Surrogate-model predictions

Ta(110) on PtSi(111) (MnP structure) by surrogate r2SCAN+rVV10 (remark: this method has passed no lab check, and failed one on pairs that react) → work of separation 4 J m-2
GaGeTe(0001) (R-3m) on a Mg3Sb2(0001) (P-3m1) substrate by surrogate r2SCAN+rVV10 → work of separation 0.3 J m-2
P63/mcm Mn5Ge3(10-10) on Fm-3m Th(110) by surrogate r2SCAN+rVV10 → work of separation 2.56 J m-2
TaC(100) (Fm-3m) on a Ca3PN(100) (Pm-3m) substrate by surrogate r2SCAN+rVV10 (remark: this method failed a lab check: work of separation) → work of separation 1.41 J m-2
TaSi2(0001) (P6422) on an YCu5(0001) (P6/mmm) substrate by surrogate r2SCAN+rVV10 → work of separation 4.29 J m-2
ZrB12(100) (Fm-3m) on a Hf5Te4(100) (I4/m) substrate by surrogate r2SCAN+rVV10 → work of separation 1.39 J m-2
Ag3Sn(100) (Pmmn) on a TiC(100) (Fm-3m) substrate by surrogate r2SCAN+rVV10 → work of separation 1.53 J m-2
Cmcm SrSn(001) on Pmc21 ScAlN2(100) [wurtzite (11-20)] by surrogate r2SCAN+rVV10 (remark: this method failed a lab check: work of separation) → work of separation 1.03 J m-2
BaHI(001) (P4/nmm) on a BP(110) (F-43m) substrate by surrogate r2SCAN+rVV10 → work of separation 0.33 J m-2
Pt(111) on MgCO3(10−14) (calcite structure) by surrogate r2SCAN+rVV10 (remark: this method failed a lab check: a work of adhesion's change between two substrates) → work of separation 0.57 J m-2
Pm-3m LaCd(110) on P63/mmc Ru(10-11) by surrogate r2SCAN+rVV10 → work of separation 3.47 J m-2
Pd(111) bonded to Re-terminated ReB2(0001) by surrogate r2SCAN+rVV10 (remark: this method has passed no lab check, and failed one on pairs that react) → work of separation 4.95 J m-2